Estimates for ideal, clean interfaces

* GaAs(110) [F4̄3m] grown on CdSiAs₂(101) [I4̄2d]: ML-r2SCAN+rVV10 interface separation energy 0.7 J/m2
* CaTi₂O₄(001) [Cmcm] grown on FeNi₃(111) [Pm3̄m]: ML-r2SCAN+rVV10 interface separation energy 2.6 J/m2
* Ba₂ZnBi₂(010) [Ibam] grown on CdSe(112̄0) [P6₃mc]: ML-r2SCAN+rVV10 interface separation energy 0.8 J/m2
* Ba(110)–Ta₂Si(101) interface: ML-r2SCAN+rVV10 (remark: this method has passed no lab check, and failed one on pairs that react) work of interfacial separation per unit area 1.7 J/m2